Machine-learning estimates, not calculations

Substitutional Li on the Ga site directly beside the Ga monovacancy in wurtzite GaN was studied in ML-estimated HSE06, where its binding energy evaluated at the valence band's top equals 1.8 eV. Within ML-predicted HSE06, iron substituting for aluminum paired with a copper interstitial in alpha-Al2O3 (R-3c) (remark: shallow levels aren't counted) is found to have a 0/-1 level, VBM-referenced of 6.66 eV.